Crystal & Space group & Functional & Formation energy per atom including spin-orbit coupling [eV atom⁻¹] \\
\hline
Sm4CaSb2 & I-42d, No. 122 & ML-r2SCAN+rVV10 & -0.88 \\